ML estimates for possibly hypothetical materials (not calculations):

Within ML-r²SCAN+rVV10 with HSE06 band edges, the Au(111)/WSSe monolayer (S side down) contact (remark: this method failed a lab check) is found to have a Schottky barrier to the conduction band of 0.62 eV.
the W(100)/GaSe monolayer contact was studied in ML-r²SCAN+rVV10 with HSE06 band edges (remark: this method failed a lab check), where its Schottky barrier to the conduction band equals 1.70 eV.